{"formula": "AgAlGeS4", "sg": "I-4", "xc": "ML-DFT (r2SCAN)", "largest longitudinal d [pC/N]": 4.1}
{"formula": "LiScAs2O7", "sg": "P21, No. 4", "xc": "ML-DFT (r2SCAN)", "largest longitudinal d [pC/N]": 4.2}
{"formula": "CoCu2AsO7", "sg": "Imm2, No. 44", "xc": "ML-PBEsol+U", "largest longitudinal d [pC/N]": 3.8}
{"formula": "Mg2BeSeS2", "sg": "Cmc21, No. 36", "xc": "ML-DFT (r2SCAN)", "largest longitudinal d [pC/N]": 5.0}
{"formula": "germanous oxide", "sg": "P212121, No. 19", "xc": "ML-DFT (r2SCAN)", "largest longitudinal d [pC/N]": 8.0}
{"formula": "NaCdP3F12", "sg": "Cm, No. 8", "xc": "ML-DFT (r2SCAN)", "largest longitudinal d [pC/N]": 22.2}
{"formula": "Cd3HgS4", "sg": "P21", "xc": "ML-DFT (r2SCAN)", "largest longitudinal d [pC/N]": 11.1}
{"formula": "Co4Mn3O3(BO3)3(CO3)", "sg": "P63, No. 173", "xc": "ML-r2SCAN+U and HSE06", "largest longitudinal d [pC/N]": 1.1}
{"formula": "CsLaSiPo4", "sg": "P212121, No. 19", "xc": "ML-r2SCAN+rVV10 and HSE06", "largest longitudinal d [pC/N]": 2.3}
{"formula": "Zn4B6O12Se", "sg": "I-43m", "xc": "ML-DFT (r2SCAN)", "largest longitudinal d [pC/N]": 0.3}
{"formula": "Mg3As2O6", "sg": "Pmc21, No. 26", "xc": "ML-DFT (r2SCAN)", "largest longitudinal d [pC/N]": 7.6}
{"formula": "Y2Cd4GeI3O6", "sg": "P1, No. 1", "xc": "ML-DFT (r2SCAN)", "largest longitudinal d [pC/N]": 12.0}